crystal & symmetry & case & method & remark & result \\
\hline
K$_2$PtSn$_5$S$_{12}$(100) & C2/m & - & ML-r2SCAN meta-GGA & - & ionization energy 4.30 eV \\
PrMgGe & P-62m & - & ML-r2SCAN meta-GGA & - & plasma frequency 1.72 eV \\
LiNb2O4H & R-3m & - & ML-HSE06 hybrid DFT & - & estimated band gap 2.13 eV \\
Rh2O3(II)-type Al$_2$O$_3$ & - & C-for-O substitution & ML-HSE06 hybrid DFT & further charges may be stable & transition level above valence band (+1/0) 3.29 eV \\
Sm3Rh3Sb4 & I-43d & (110) surface & ML-r2SCAN meta-GGA & 4f levels left out & ionization energy 4.19 eV \\
RaLa$_2$NiTe$_5$ & P4/nmm & - & ML-r2SCAN meta-GGA & - & energy of formation -1.48 eV/atom \\
Rb$_2$FeGeO$_4$ & P-3 & iron–germanium anti-site defect pair, charge: 0 & ML-r2SCAN+U & - & energy to exchange two nearby atoms 1.76 eV \\
La2PdO2 & I4/mmm & (102) surface & ML-r2SCAN+rVV10 & - & work function 2.56 eV \\
TaRuAu & I4mm & (110) surface & ML-r2SCAN meta-GGA & - & work function 4.75 eV \\
melt-quenched amorphous Hf$_{0.52}$Ta$_{0.2}$Ga$_{0.18}$Zr$_{0.1}$O$_{2.01}$ & - & - & ML-r2SCAN+rVV10 & a learned potential made the glass & Young's modulus 130 GPa \\
Hf2V2PdO11 & C2 & - & ML-r2SCAN+U & - & energy of formation -2.53 eV/atom \\
La$_2$PbO$_5$ & C2/c & - & ML-r2SCAN meta-GGA & without LO-TO splitting & top optical phonon 588 cm-1 \\
amorphous Sn80Zn12In8 oxide & - & - & ML-r2SCAN+rVV10 & a learned potential made the glass & density 6.53 g/cm³ \\
melt-quenched amorphous magnesium silicon oxynitride (Mg$_{0.5}$Si$_{0.5}$O$_{1.054}$N$_{0.297}$) & - & - & an ML model of a learned potential & - & density 2.75 g/cm³ \\
BaGeF$_4$ & P4/nmm & Sc-for-Ba substitution & an ML model of the study of a defect (r2SCAN+rVV10, against HSE06's band edges) & further charges may be stable & defect's formation energy in mid-gap, under the growth that favours it 1.69 eV \\
Ni$_3$Sn$_4$ (001) [C2/m] on PtTe$_2$ (0001) [P-3m1] & - & - & ML-r2SCAN+rVV10 & this method failed a lab check & work of separation 0.93 J/m² \\
MoNiP2 & P63/mmc & (10-10) surface & ML-r2SCAN meta-GGA & - & work function 5.02 eV \\
InSe (0001) [P-6m2]/MgTe$_2$O$_5$ (010) [Pbcn] stack & - & - & ML-r2SCAN+rVV10 with HSE06 band edges & - & valence offset (film less substrate) 0.57 eV \\
PbS (100) [Fm-3m] on Hg$_2$GeSe$_4$ (001) [I-4] & - & - & ML-r2SCAN+rVV10 & this method failed a lab check & work of separation 0.50 J/m² \\
Pnma BiCuS2(100) on Fd-3m Ge(110), fit 3 & - & - & ML-r2SCAN+rVV10 with HSE06 band edges & - & valence offset (film less substrate) -0.90 eV \\
monolayer BiOBr on Tl(10-10) & - & - & ML-r2SCAN+rVV10 & - & unrelaxed work of separation 0.31 J/m² \\
amorphous Ge59Sb7Se27S7 & - & - & ML-r2SCAN+rVV10 & a learned potential made the glass & Young's modulus 45.0 GPa \\
MnTiO$_3$ (01-12) [R-3]/BaTiO$_3$ (110) [P4mm] stack, lattice match 3 & - & - & ML-r2SCAN+rVV10 with HSE06 band edges & - & valence offset (film less substrate) 1.38 eV \\
SrMgGe & P4/nmm & neutral vacancy on the Ge sublattice, under germanium-rich conditions & ML-r2SCAN meta-GGA & - & defect formation energy 3.01 eV \\
YAl$_{0.25}$Lu$_{0.75}$O$_3$/PbTiO$_3$ interface, (001) orientation, at the in-plane lattice constant of SrZrO$_3$ & - & - & an ML model of a dielectric-dependent hybrid+SOC & this method failed a lab check & electron barrier from the first layer into the second -3.12 eV \\
CrNiZrGe & F-43m & - & ML-r2SCAN meta-GGA & - & energy of formation -0.29 eV/atom \\
C$_{12}$H$_{16}$N$_2$O$_{12}$ & P-1 & - & ML-r2SCAN+rVV10 & - & energy of formation -0.69 eV/atom \\
LaMg5Rh2 & Immm & - & ML-r2SCAN meta-GGA & - & shear modulus 24.5 GPa \\
SrBi$_5$ & P6/mmm & bismuth–strontium anti-site defect pair, charge: 0 & ML-r2SCAN meta-GGA & - & energy to exchange two nearby atoms 1.16 eV \\
GaAl$_3$P$_4$ & P-43m & Co-for-Ga substitution & an ML model of the study of a defect (r2SCAN, against HSE06's band edges, with one trapped carrier's self-interaction removed) & further charges may be stable & defect's formation energy in mid-gap, under the growth that favours it 1.54 eV \\
Na$_3$SbO$_4$ & P-43n & neutral vacancy on the O sublattice, under oxygen-rich conditions & ML-r2SCAN meta-GGA & - & defect formation energy 2.88 eV \\
melt-quenched amorphous Al$_{0.48}$Si$_{0.38}$Mg$_{0.14}$O$_{1.62}$ & - & - & ML-r2SCAN meta-GGA & a learned potential made the glass & formation energy -3.01 eV/atom \\